# Neural-network predictions

ML-r²SCAN with HSE06 band edges run on zirconium nickel tin [#216], bismuth-on-tin substitution (BiSn) (remark: further charges may be stable) finished: transition level below conduction band (+1/0) = 0.01 eV
ML-r²SCAN+U run on KMnO10Si4Tl [#2] finished: predicted least direct gap = 3.43 eV
ML-DFT (r2SCAN) run on Sc4ON [P2/m] finished: elastic constant (C66) = 61.0 GPa
ML-DFT (r2SCAN) run on Dy4S7 [P4/nbm], neutral S vacancy (remark: 4f moments left out) finished: change of the net moment by a vacancy = 0.000 μB
ML-DFT (r2SCAN) run on BaGdNbO6Zn [#16] finished: lead of parallel spins over the best other order = -2 meV per magnetic atom
ML-DFT (r2SCAN) run on TbMn2Sn [Fm-3m] finished: reflectance (650 nm) = 53.1 %
ML-DFT (r2SCAN) run on nickel gallate [#148] finished: Young's modulus = 158 GPa
ML-DFT (r2SCAN) run on LaPd8Y3Zn10 [#59] finished: Debye temperature = 255 K
ML-r²SCAN+rVV10 shifted to the HSE06 gap run on Ce2MgSe4 [#122] finished: direct absorption at 589 nm = 0.0 per μm
ML-r²SCAN+rVV10 run on Ba3Bi5Ca2Cs5 [#189], at T = 300 K finished: heat capacity weighted anharmonic linewidth percent of frequency = 3.79
ML-DFT (r2SCAN) run on MoNiPt2 [P4/mmm] finished: interband ε2 (0.5 eV) = 87
ML-DFT (r2SCAN) run on ScSi2TaV5 [#216] finished: volume = 14.7 Å³/atom
ML-DFT (r2SCAN) run on CuIrPtRh [#47] finished: longitudinal sound speed = 5.07 km/s
ML-r²SCAN+rVV10 run on NPSeTi2 [#166] finished: density = 4.70 g/cm³
ML-DFT (r2SCAN) run on Fe6Ge3Mn4Si2V5 [#123] finished: absorption of a small sphere in water (400 to 700 nm) = 11.0 μm²/μm³
ML-r²SCAN+rVV10 shifted to the HSE06 gap run on C12H16Cl2N4S [#14] finished: predicted onset above band gap = 0.051 eV
ML-HSE06 + spin-orbit coupling run on In0.3125Al0.375Ga0.3125As/ZnS heterostructure on a (001) In0.125Al0.875As substrate finished: predicted second layer's gap = 2.44 eV
ML-r²SCAN+rVV10 run on BiPt5Se2 [#166] finished: reflectance (633 nm) = 54.1 %
ML-DFT (r2SCAN) run on CrP3Sr2 [#2], neutral chromium vacancy defect (VCr), Cr-rich limit finished: unrelaxed formation energy = 3.22 eV
ML-r²SCAN+rVV10 run on melt-quenched amorphous Ti-Nb-Zr-Si-O (cation ratio Ti:Nb:Zr:Si = 56:19:16:9) (remark: a learned potential made the glass) finished: mean coordination of the cations = 5.62
ML-hybrid DFT (HSE06) run on Ca3Sr5Te8 [#166] finished: predicted band gap with spin-orbit coupling = 2.07 eV
ML-r²SCAN+rVV10 run on C16H14FeN6In4 [P-1] finished: predicted gap slope with log volume = -0.76 eV
ML-DFT (r2SCAN) run on Al2As6Li2O25Pt3 [#6] finished: hole polaron binding = 293 meV
ML-DFT (r2SCAN) run on Sr3MgRu2O9 [P321] finished: mean phonon frequency = 328 cm-1